Machine-learning estimates, not calculations

At the ML-r2SCAN level, interstitial Sn diffusion in garnet Al₅Y₃O₁₂ (q = 0) shows a migration barrier of 0.71 eV.